Estimates, from a fitted model

# ML-estimated volume per atom [Å³/atom]; ML-estimated thermal conductivity [W/mK]; ML-estimated highest Γ-point phonon frequency [cm⁻¹]; ML-estimated Debye θ [K]
B3H7N2S: 10.14 3.2 3120 310
BrErLu2O4: 16.06 3.4 651 310
Ag2Br4Cl3F2FeSe9: 26.3 0.49 414 140
Cs2BaV4O12: 18.61 1.3 984 270
Ca3PBr3: 29.0 2.1 253 280
cadmium bismuth selenide CdBiSe3: 26.9 0.61 194 170
Fe-Cr-In compound Fe3Cr2In3: 15.58 9 269 320
Na2PtF6: 12.99 1.8 616 270
Au6F2H8N2O9: 12.24 0.9 2547 180
rubidium silver chromium fluoride Rb3Ag3Cr2F12 [Ia-3d, No. 230]: 16.00 0.76 566 250
rubidium cobalt iron fluoride Rb0.93Co1.76Fe0.24F6: 14.23 2.0 572 310
sodium platinum oxide Na2Pt2O5: 11.76 7.1 601 340
cesium thallium chloride Cs3TlCl6: 34.7 0.53 275 110
LiCoSi4As: 15.31 11 467 520
potassium gallium phosphide K3GaP2: 30.2 1.7 356 230
Ag18F5H2I2NO2: 16.81 0.37 833 150
B8Cl7H18Si2Tc: 13.28 2.0 2573 240
Rh6Ga2PtO8: 11.09 18 660 410
FO5Te2Y: 14.91 1.4 781 280
tantalum silver gold chloride Ta3Ag2Au2Cl23: 26.3 0.74 416 130
MnO8PbTe2: 12.91 2.1 771 350
Sm3HfN [Pm-3m]: 24.0 12 354 250
As4H48N2Ni3O30: 8.90 1.2 3180 370
potassium barium cobalt fluoride KBa2Co2F9: 15.22 1.5 495 320